Machine-learning estimates for possibly hypothetical materials.

Nb3Tl2CdIn2Cl15 [P-4] by ML-r2SCAN+rVV10 → estimated energy gap 1.12 eV
orthorhombic Nb5MoTe4 (niobium molybdenum telluride) [Cmmm, orthorhombic] by ML-r2SCAN+rVV10 → estimated energy gap 0.00 eV
monoclinic Sn3Mo15Se19 (tin molybdenum selenide) [P21/m, monoclinic] by ML-DFT (r2SCAN) → estimated energy gap 0.00 eV
tetragonal NiAg3Zn2 intermetallic [P4/mmm, tetragonal] by ML-DFT (r2SCAN) → estimated energy gap 0.00 eV